Estimates from a network trained on simulations for possibly hypothetical materials (not simulated directly).

Re(0001) bonded to La2O3(0001) (A-type sesquioxide type) by ML-r2SCAN+rVV10 with HSE06 band edges => n-SBH 1.87 eV